Surrogate-model predictions

## F-43m AlSb(111)A on R-3m Cs2O(0001)
surrogate r2SCAN+rVV10 results
interface separation energy: 0.3 J/m²

## orthorhombic AlGaN<sub>2</sub>(110) [wurtzite (10-10)]/rhombohedral CuInO<sub>2</sub>(01-12) interface
surrogate r2SCAN+rVV10 results
interface separation energy: 1.8 J/m²

## R-3m NaHF2(11-20) on Pbcm TlF(100)
surrogate r2SCAN+rVV10 results
interface separation energy: 0.3 J/m²

## hexagonal Re(0001)/cubic MgAg(110) interface
surrogate r2SCAN+rVV10 results
interface separation energy: 3 J/m²

## Fm-3m YB12(111) on Im-3m Na(110)
surrogate r2SCAN+rVV10 results
interface separation energy: 1.8 J/m²

## cubic La(110)/cubic ErSb(100) interface
surrogate r2SCAN+rVV10 results
interface separation energy: 1.6 J/m²

## tetragonal NbAs(001)/hexagonal Re(10-11) interface
surrogate r2SCAN+rVV10 results
interface separation energy: 5.1 J/m²

## bcc Na(100)/cubic ScAl<sub>3</sub>(110) interface
surrogate r2SCAN+rVV10 results
interface separation energy: 0.9 J/m²

## Ni(111)/Sn-terminated 211 MAX-type Ti<sub>2</sub>SnC(0001) stack
surrogate r2SCAN+rVV10 results
remark: this method has passed no lab check, and failed one on pairs that react
work of interfacial separation per unit area: 3.4 J/m²

## tetragonal Ba<sub>2</sub>Nb<sub>5</sub>O<sub>9</sub>(001)/rhombohedral KNdTe<sub>2</sub>(10-14) interface
surrogate r2SCAN+rVV10 results
remark: this method failed a lab check: work of separation
interface separation energy: 0.8 J/m²

## C2/m NbTe2(20-1) on Pm-3m NiAl(110)
surrogate r2SCAN+rVV10 results
interface separation energy: 0.9 J/m²

## TiSi<sub>2</sub>(001) [Fddd]/B2 TiTc(100) interface
surrogate r2SCAN+rVV10 results
interface separation energy: 5.2 J/m²